Compound  Theory  Remark  Work of separation [J m-2]
P21/c Ag2SiS3 (001) on top of Pnma Sb2Se3 (101)  ML-r2SCAN+rVV10  this method failed a lab check  0.3
P-3m1 Ta2C(01-11) on Pnma TaVO5(010)  ML-r2SCAN+rVV10  this method failed a lab check  1.9
Pm-3n V3Sn (100) on top of Fd-3m ZnGa2O4 (110)  ML-r2SCAN+rVV10  this method failed a lab check  2.9
P3121 GeO2 (10-11) on top of Im-3m W (110)  ML-r2SCAN+rVV10  this method failed a lab check  2.9
I41/amd Sn (110) on top of F-43m GaAs (100)  ML-r2SCAN+rVV10  this method failed a lab check  1.3
F-43m ZnS (110) on top of P-31m BaSb2O6 (10-12)  ML-r2SCAN+rVV10  this method failed a lab check  0.9
Fm-3m LiBr (100) on top of Pm-3m KMnF3 (100)  ML-r2SCAN+rVV10  this method failed a lab check  0.6
Fm-3m ThN (110) on top of P21/m TaSe3 (001)  ML-r2SCAN+rVV10  this method failed a lab check  2.4